Within ML-r²SCAN+rVV10 with HSE06 band edges, cubic CdS(110) on a cubic BaSe(100) substrate is found to have a VBO (film − the substrate) of -0.26 eV.

two-layer HfSe3 was studied in ML-r²SCAN+rVV10 (remark: this method failed a lab check), where its work of separation equals 0.339 J m⁻².

Within ML-r²SCAN, cubic MgNi4Hg (space group No. 216) is found to have a bulk modulus K of 145 GPa.

Mg on Ga's site in AgZn2GaSe4 (space group I-42m) was studied in ML-HSE (remark: further charges may be stable), where its trap level Et − Ev (-1/0) equals 0.07 eV.

Within ML-r²SCAN, a-SiO2/(Po,Sc)Ox/a-HfO2 (Po:Sc = 75:25 in the interlayer) (remark: a learned potential made the glass; this method failed a lab check; the HfO2 is largely crystalline) is found to have a Vth shift of -0.777 V.

Within ML-r²SCAN+rVV10, amorphous (La2O3)0.56(Y2O3)0.44 (remark: a learned potential made the glass) is found to have an E-modulus of 87 GPa.

Migration of the tellurium vacancy in orthorhombic Pr4N2Te3 (space group No. 62) (ion charge: 3, path: the easiest) was studied in ML-HSE06 on a learned potential's paths, where its activation barrier for hopping equals 1.12 eV.

CoIrO3 (space group R-3) was studied in ML-r²SCAN+U, where its effective hole mass equals 3.4 mₑ.